A fitted model's guesses for possibly hypothetical materials (not first-principles results)

P-6m2 WC(10-10) on Fd-3m C(110) / ML-r2SCAN+rVV10 (remark: this method failed a lab check) / work per unit area to separate the interface into two free surfaces 5.03 J m⁻²